Surrogate-model predictions for materials that may not exist:

[ML-r2SCAN+rVV10] PdK₂Br₄Cl₂ (I4/mmm): effective hole mass = 1.1 m_e
[ML-r²SCAN] Cs3Sc3ZrSe8 (R-3m): effective hole mass = 0.6 m_e
[ML-r2SCAN+U] BCrF₆ (I4/mmm): effective hole mass = 9 m_e
[ML-r2SCAN+rVV10] Cd₃S₂I₂ (C2/m): effective hole mass = 0.9 m_e
[ML-r2SCAN+rVV10] PbEuI₄ (Cc): effective hole mass = 33 m_e
[ML-r2SCAN+rVV10] S₉H₁₁FN₂O₅ (P2₁): effective hole mass = 8 m_e
[ML-r2SCAN+rVV10] C8H16N2S4 (P21/c): effective hole mass = 7 m_e
[ML-r2SCAN+U] BiHgNpO6 (P-31c): effective hole mass = 1.6 m_e
[ML-r²SCAN] Zn₂SrCs₃F₉ (P-3m1): effective hole mass = 4 m_e
[ML-r2SCAN+rVV10] RbK2Tl3Br6 (C2/m): effective hole mass = 2.3 m_e
[ML-r²SCAN] RhGaBa₂Se₅ (P-1): effective hole mass = 1.9 m_e
[ML-r2SCAN+rVV10] C₁₆H₁₄Br₂Se₃ (P2₁): effective hole mass = 7 m_e
[ML-r2SCAN+rVV10] Na2TiCl6 (Fm-3m): effective hole mass = 1.6 m_e
[ML-r²SCAN] GaLuBa₂F₁₀ (P-1): effective hole mass = 18 m_e
[ML-r²SCAN] MgSr₂H₄F₂ (C2/m): effective hole mass = 0.8 m_e
[ML-r2SCAN+rVV10] C₃₀H₂₈Cl₂N₄O₂Pt (P-1): effective hole mass = 15 m_e